Surrogate-model predictions for possibly hypothetical materials (not first-principles results)

With an ML model of the study of adsorption in HSE06+D4 (starting from r2SCAN's structures), we obtain for the calcium tellurite(001) surface in Pnma a ΔE_ads of H (HSE06-D4) of 0.98 eV.
Calculations on the (010) surface of Ti2Al3Fe3Cu10 in Cmmm with ML-r2SCAN yield a r2SCAN-calculated adsorption energy E_ads for CO of -1.41 eV.
Calculations on the NiPt4Na(11-1) surface in C2/m with ML-RPBE yield a ΔE_N (RPBE) of 0.29 eV.
With ML-RPBE, we obtain for the MoCo2Rh(111) surface in Amm2 a ΔE_C (RPBE) of 1.58 eV.
With ML-r2SCAN, we obtain for the (10-17) surface of Nd2Fe15Al2 in R-3m a Cl adsorption energy (r2SCAN) of -2.50 eV.
Calculations on the (110) surface of Pr2Zn2Hg in Cmmm with ML-r2SCAN yield a Cl adsorption energy (r2SCAN) of -2.71 eV.
With ML-r2SCAN, we obtain for the Ce3Zr4Si4(001) surface in Immm a H adsorption energy (r2SCAN) of -0.95 eV.
Calculations on the Sc3Te4(10-10) surface in P6_3/m with ML-r2SCAN yield a H adsorption energy (r2SCAN) of -1.21 eV.
With an ML model of the study of adsorption in HSE06+D4 (starting from r2SCAN's structures), we obtain for the TaRe4Cu4(001) surface in I4/mmm a ΔE_ads of N (HSE06-D4) of -0.44 eV.
Calculations on the Lu3SnRh2(103) surface in P4/mmm with ML-RPBE yield a ΔE_N (RPBE) of -0.85 eV.
With an ML model of the study of adsorption in HSE06+D4 (starting from r2SCAN's structures), we obtain for the (01-13) surface of Y3ZrSi4Pd2 in P3m1 a ΔE_ads of H (HSE06-D4) of -0.84 eV.
With ML-BEEF-vdW, on RPBE's structures, we obtain for the Ga2Ir3Ni(10-10) surface in P6_3/mmc a H adsorption energy (BEEF-vdW) of -0.47 eV.